Machine-learning estimates, not calculations

Calculations on the N_O-Be_Hf associate in monoclinic HfO2 [#14] with ML-predicted DFT-HSE06 yield a complex binding energy (energy released on pairing) for neutral pair from neutral constituents of 3.31 eV.
Calculations on Zr_i diffusion in SiC [#216] (3C, +1 charge state) with ML-DFT-HSE06 yield a migration barrier of 1.94 eV.